Learned estimates of DFT results for real and hypothetical materials:

With ML-HSE06, we obtain for the Bi vacancy (VBi) in La-Cu-Bi compound La₃Cu₃Bi₄ [I4̄3d] (remark: further charges may be stable) a charge-state transition level (+/0) referenced to the VBM of 0.43 eV. Calculations on the O vacancy (VO) in silver indium aluminum oxide Ag₂InAlO₄ [P3̄m1] with ML-HSE06 (remark: further charges may be stable) yield a charge-state transition level (+/0) referenced to the VBM of 1.09 eV. Calculations on a Mg-on-Al substitution (MgAl) in ordered In₀.₅Al₀.₅N [Pmc2₁] with ML-HSE06 (remark: further charges may be stable) yield a charge-state transition level (+/0) referenced to the VBM of 0.01 eV. With ML-r2SCAN+rVV10 with HSE06 band edges, we obtain for Te on Hg's site in Mg3Zn8Hg21Te32 [Pca21] (remark: further charges may be stable) a charge-state transition level (+/0) referenced to the VBM of 0.20 eV. Calculations on a Ge-on-Cd antisite defect (GeCd) in CdGeAs₂ (cadmium germanium arsenide) [P3₁] with ML-HSE06 (remark: further charges may be stable) yield a charge-state transition level (+/0) referenced to the VBM of 0.49 eV. Calculations on a Ba-on-Pb substitution (BaPb) in cesium lead antimonide CsPbSb [P3m1] with ML-HSE06 (remark: further charges may be stable) yield a charge-state transition level (+/0) referenced to the VBM of 0.01 eV. With ML-DD-RSH-CAM, we obtain for Ni on Zn's site in CdZn7Se8 [F-43m] (remark: further charges may be stable) a charge-state transition level (+/0) referenced to the VBM of 0.53 eV. With ML-r2SCAN+rVV10 with HSE06 band edges, we obtain for an As-on-In antisite defect (AsIn) in indium lanthanum arsenide InLaAs₂ [I4̄2d] (remark: further charges may be stable) a charge-state transition level (+/0) referenced to the VBM of 0.34 eV. Calculations on an O-on-P substitution (OP) in RuP₄ (ruthenium tetraphosphide) [P1̄] with ML-r2SCAN with HSE06 band edges (remark: further charges may be stable) yield a charge-state transition level (+/0) referenced to the VBM of 1.09 eV. With ML-r2SCAN with HSE06 band edges, we obtain for the S self-interstitial (Sᵢ) in BiSF [P4/nmm] (remark: further charges may be stable) a charge-state transition level (+/0) referenced to the VBM of 0.83 eV. Calculations on In on N's site in InN [F-43m] with ML-r2SCAN with HSE06 band edges (remark: further charges may be stable) yield a charge-state transition level (+/0) referenced to the VBM of 0.48 eV. Calculations on interstitial Sb in Fr3Ag3Sb2 [R-3m] with ML-DD-RSH-CAM (remark: further charges may be stable) yield a charge-state transition level (+/0) referenced to the VBM of 0.60 eV. Calculations on an O-on-N substitution (ON) in Zr₃N₄ (zirconium(IV) nitride) [I4̄3d] with ML-HSE06 (remark: further charges may be stable) yield a charge-state transition level (+/0) referenced to the VBM of 1.53 eV. With ML-DD-RSH-CAM, we obtain for the S vacancy (VS) in radium platinum sulfide RaPtS₂ [P3m1] (remark: further charges may be stable) a charge-state transition level (+/0) referenced to the VBM of 0.74 eV. With ML-r2SCAN with HSE06 band edges, we obtain for a Fe-on-Zn substitution (FeZn) in ordered Cd₀.₈Zn₀.₂S [R3m] (remark: further charges may be stable) a charge-state transition level (+/0) referenced to the VBM of 0.94 eV. With ML-HSE06, we obtain for the Si self-interstitial (Siᵢ) in Si₂ON₂ (disilicon dinitride oxide) [I4/mmm] (remark: further charges may be stable) a charge-state transition level (+/0) referenced to the VBM of 3.71 eV. Calculations on F on Se's site in LaCuSe2 [P21/c] with ML-r2SCAN with HSE06 band edges (remark: further charges may be stable) yield a charge-state transition level (+/0) referenced to the VBM of 1.69 eV. Calculations on a Fe-on-Mg substitution (FeMg) in ordered Cd₀.₁₂₅Mg₀.₈₇₅Se [F4̄3m] with ML-r2SCAN with HSE06 band edges (remark: further charges may be stable) yield a charge-state transition level (+/0) referenced to the VBM of 1.19 eV. With ML-r2SCAN+rVV10 with HSE06 band edges, we obtain for a Co-on-Cu substitution (CoCu) in CuSbS₂ (copper antimony disulfide) [Pnma] (remark: further charges may be stable) a charge-state transition level (+/0) referenced to the VBM of 0.97 eV. With ML-DD-RSH-CAM, we obtain for an O-on-S substitution (OS) in In₂Se₂S [I4₁md] (remark: further charges may be stable) a charge-state transition level (+/0) referenced to the VBM of 0.51 eV. With ML-r2SCAN+rVV10 with HSE06 band edges, we obtain for an I-on-Se substitution (ISe) in ordered BaSe₀.₅S₀.₅ [R3̄m] (remark: further charges may be stable) a charge-state transition level (+/0) referenced to the VBM of 2.86 eV. Calculations on a Br-on-S substitution (BrS) in LaS₂ (lanthanum disulfide) [Pnma] with ML-HSE06 (remark: further charges may be stable) yield a charge-state transition level (+/0) referenced to the VBM of 1.30 eV. Calculations on a Li-on-Cd substitution (LiCd) in Cd₃(AsO₄)₂ (cadmium arsenate) [P2₁/c] with ML-DD-RSH-CAM (remark: further charges may be stable) yield a charge-state transition level (+/0) referenced to the VBM of 1.34 eV. Calculations on interstitial Mg in CaMgGe [Pnma] with ML-r2SCAN with HSE06 band edges (remark: further charges may be stable) yield a charge-state transition level (+/0) referenced to the VBM of 0.26 eV. With ML-r2SCAN with HSE06 band edges, we obtain for a Fe-on-Y antisite defect (FeY) in CaYNiFeO₆ [Pc] (remark: further charges may be stable) a charge-state transition level (+/0) referenced to the VBM of 0.53 eV. With ML-r2SCAN, we obtain for a H interstitial defect (Hᵢ) in Sn₃N₄ (tin nitride) [P6₃/m] (remark: further charges may be stable) a charge-state transition level (+/0) referenced to the VBM of 1.72 eV. Calculations on P on Hf's site in SrHfSnS5 [C2/c] with ML-HSE06 (remark: further charges may be stable) yield a charge-state transition level (+/0) referenced to the VBM of 1.55 eV. With ML-HSE06, we obtain for an Ir-on-Mn antisite defect (IrMn) in manganese iridium oxide Mn₂Ir₃O₈ [P6₃mc] (remark: further charges may be stable) a charge-state transition level (+/0) referenced to the VBM of 0.72 eV. Calculations on Al on Mg's site in Mg2Mo3O8 [P63mc] with ML-r2SCAN with HSE06 band edges (remark: further charges may be stable) yield a charge-state transition level (+/0) referenced to the VBM of 2.32 eV. With ML-HSE06, we obtain for a Sn-on-In substitution (SnIn) in ZnInGaO₄ (indium gallium zinc oxide) [Cmcm] (remark: further charges may be stable) a charge-state transition level (+/0) referenced to the VBM of 2.72 eV. Calculations on N vacancy in InAl3N4 [P-43m] with ML-HSE06 (remark: further charges may be stable) yield a charge-state transition level (+/0) referenced to the VBM of 3.50 eV. Calculations on S on Sb's site in Sb4Te3S3 [Pmc21] with ML-r2SCAN+rVV10 with HSE06 band edges (remark: further charges may be stable) yield a charge-state transition level (+/0) referenced to the VBM of 0.39 eV.